Q: What does ML-DFT-r2SCAN give for BaAcGaGe2Si (P4/nmm)?
A: The speed of sound (transverse waves) is 1.86 km/s.

Q: What does ML-DFT-r2SCAN give for V3As2Se (P-62m)?
A: The speed of sound (transverse waves) is 3.48 km/s.

Task: estimate the ML-DFT-r2SCAN result for HfTi6Ga11Rh3 (Cm).
Answer: speed of sound (transverse waves) 2.87 km/s

Q: What does ML-DFT-r2SCAN give for Pt3Al4 (Immm)?
A: The speed of sound (transverse waves) is 2.39 km/s.

Q: What does ML-DFT-r2SCAN give for strontium indate (Fd-3m)?
A: The speed of sound (transverse waves) is 2.22 km/s.

Q: What does ML-DFT-r2SCAN give for V3W2Mo3 (Immm)?
A: The speed of sound (transverse waves) is 2.94 km/s.

Q: What does ML-r2SCAN+rVV10 give for Al8InGa7Bi16 (C2/m)?
A: The speed of sound (transverse waves) is 1.63 km/s.

Q: What does ML-DFT-r2SCAN give for SrMg5Ag2 (Immm)?
A: The speed of sound (transverse waves) is 2.16 km/s.